Estimated by a model fitted to DFT

cuprite (copper(I) oxide), Ca<sub>Cu</sub>–C<sub>i</sub> complex / estimated hybrid DFT (HSE06) / complex binding energy ((Ca<sub>Cu</sub>-C<sub>i</sub>)<sup>2+</sup> from Ca<sub>Cu</sub><sup>+</sup> + C<sub>i</sub><sup>+</sup>, positive = bound) 0.01 eV
MgO (magnesium oxide) [Fm-3m], Al<sub>Mg</sub>–O<sub>i</sub> complex / ML-estimated hybrid DFT (HSE06) / complex binding energy (neutral pair from neutral constituents, positive = bound) 2.27 eV
β-silicon carbide, F<sub>C</sub>–Ga<sub>C</sub> complex / ML-hybrid DFT (HSE06) / complex binding energy (neutral pair from neutral constituents, positive = bound) 2.69 eV
wurtzite gallium nitride [P6<sub>3</sub>mc], Ga<sub>i</sub>–N<sub>i</sub> complex / surrogate hybrid DFT (HSE06) / complex binding energy ((Ga<sub>i</sub>-N<sub>i</sub>)<sup>2+</sup> from Ga<sub>i</sub><sup>2+</sup> + N<sub>i</sub><sup>0</sup>, positive = bound) 2.69 eV
β-Ga2O3 [C2/m], Hf on Ga's site next to K on Ga's site / surrogate hybrid DFT (HSE06) / complex binding energy (neutral pair from neutral constituents, positive = bound) 3.39 eV
α-quartz silica, Cd<sub>Si</sub>–N<sub>O</sub> complex / surrogate hybrid DFT (HSE06) / complex binding energy ((Cd<sub>Si</sub>-N<sub>O</sub>)<sup>-</sup> from Cd<sub>Si</sub><sup>-</sup> + N<sub>O</sub><sup>0</sup>, positive = bound) 1.85 eV
zinc-blende AlAs [F-43m], interstitial Be next to interstitial K / surrogate hybrid DFT (HSE06) / complex binding energy (Fermi energy at the conduction band edge, positive = bound) 0.32 eV
2H-tungsten diselenide [P6<sub>3</sub>/mmc], Mg<sub>W</sub>–Re<sub>W</sub> complex / ML-hybrid DFT (HSE06) / complex binding energy ((Mg<sub>W</sub>-Re<sub>W</sub>)<sup>0</sup> from Mg<sub>W</sub><sup>-</sup> + Re<sub>W</sub><sup>+</sup>, positive = bound) 0.65 eV
InGaZnO<sub>4</sub> (IGZO) [P2/m], Al<sub>Ga</sub>–As<sub>O</sub> complex, alloy in an ordered configuration / ML-estimated hybrid DFT (HSE06) / complex binding energy ((Al<sub>Ga</sub>-As<sub>O</sub>)<sup>5+</sup> from Al<sub>Ga</sub><sup>0</sup> + As<sub>O</sub><sup>5+</sup>, positive = bound) 0.22 eV
w-aluminum nitride, Ca<sub>Al</sub>–Sc<sub>Al</sub> complex / ML-predicted hybrid DFT (HSE06) / complex binding energy ((Ca<sub>Al</sub>-Sc<sub>Al</sub>)<sup>-</sup> from Ca<sub>Al</sub><sup>-</sup> + Sc<sub>Al</sub><sup>0</sup>, positive = bound) -0.04 eV
C [Fd-3m], vacancy of C next to interstitial N / ML-predicted hybrid DFT (HSE06) / complex binding energy ((V<sub>C</sub>-N<sub>i</sub>)<sup>0</sup> from V<sub>C</sub><sup>0</sup> + N<sub>i</sub><sup>0</sup>, positive = bound) 6.55 eV
monoclinic hafnia, complex formed by a Si atom occupying a Hf lattice site and a vanadium interstitial / surrogate hybrid DFT (HSE06) / complex binding energy (Fermi level at the host's own trapped hole's level, positive = bound) 0.89 eV
tetragonal tin monoxide, P<sub>O</sub>–Zn<sub>Sn</sub> complex / ML-hybrid DFT (HSE06) / complex binding energy (Fermi energy at the valence band edge, positive = bound) 0.9 eV
rutile germania [P4<sub>2</sub>/mnm], S<sub>O</sub>–Cu<sub>i</sub> complex / surrogate hybrid DFT (HSE06) / complex binding energy ((S<sub>O</sub>-Cu<sub>i</sub>)<sup>2+</sup> from S<sub>O</sub><sup>0</sup> + Cu<sub>i</sub><sup>2+</sup>, positive = bound) 0.42 eV
HfZrO<sub>4</sub> (HZO) [Pc], Be<sub>Zr</sub>–La<sub>Zr</sub> complex, alloy in an ordered configuration / estimated hybrid DFT (HSE06) / complex binding energy ((Be<sub>Zr</sub>-La<sub>Zr</sub>)<sup>3-</sup> from Be<sub>Zr</sub><sup>2-</sup> + La<sub>Zr</sub><sup>-</sup>, positive = bound) 0.22 eV
c-silicon, Cl<sub>i</sub>–F<sub>i</sub> complex / ML-hybrid DFT (HSE06) / complex binding energy ((Cl<sub>i</sub>-F<sub>i</sub>)<sup>0</sup> from Cl<sub>i</sub><sup>+</sup> + F<sub>i</sub><sup>-</sup>, positive = bound) 1.34 eV
alpha-Al2O3 [R-3c], Ca on Al's site next to interstitial Na / ML-hybrid DFT (HSE06) / complex binding energy (neutral pair from neutral constituents, positive = bound) 7.62 eV
beta-Si3N4 [P63/m], In on Si's site next to a vacancy of N / surrogate hybrid DFT (HSE06) / complex binding energy ((In<sub>Si</sub>-V<sub>N</sub>)<sup>0</sup> from In<sub>Si</sub><sup>-</sup> + V<sub>N</sub><sup>+</sup>, positive = bound) 2.36 eV
baddeleyite (zirconium dioxide), Ti<sub>Zr</sub>–Ti<sub>Zr</sub> complex / ML-estimated hybrid DFT (HSE06) / complex binding energy (neutral pair from neutral constituents, positive = bound) 0.11 eV
h-BN [P63/mmc], C on B's site next to Ta on B's site / ML-predicted hybrid DFT (HSE06) / complex binding energy ((C<sub>B</sub>-Ta<sub>B</sub>)<sup>-</sup> from C<sub>B</sub><sup>0</sup> + Ta<sub>B</sub><sup>-</sup>, positive = bound) 1.49 eV
rutile (titanium dioxide), Si<sub>Ti</sub>–Zr<sub>Ti</sub> complex / ML-estimated hybrid DFT (HSE06) / complex binding energy (Fermi level at the host's own trapped hole's level, positive = bound) 0 eV
zincblende zinc selenide, I<sub>Se</sub>–La<sub>Zn</sub> complex / ML-predicted hybrid DFT (HSE06) / complex binding energy (neutral pair from neutral constituents, positive = bound) -0.19 eV
zircon-type ZrSiO<sub>4</sub>, Al<sub>Zr</sub>–Sb<sub>Zr</sub> complex / estimated hybrid DFT (HSE06) / complex binding energy ((Al<sub>Zr</sub>-Sb<sub>Zr</sub>)<sup>2-</sup> from Al<sub>Zr</sub><sup>-</sup> + Sb<sub>Zr</sub><sup>-</sup>, positive = bound) -0.06 eV
CaF<sub>2</sub> (calcium fluoride) [Fm-3m], Ge<sub>Ca</sub>–Li<sub>Ca</sub> complex / ML-estimated hybrid DFT (HSE06) / complex binding energy (Fermi energy at mid-gap, positive = bound) 1.13 eV